Neural-network predictions for materials that may not exist

At the ML-r²SCAN level, HfZrMoTe2 [I4mm] shows a formation energy with spin-orbit coupling of -0.59 eV/atom.

At the ML-r²SCAN level, Al3Zn4In9NiBi3 [P21/m] shows a formation energy with spin-orbit coupling of 0.01 eV/atom.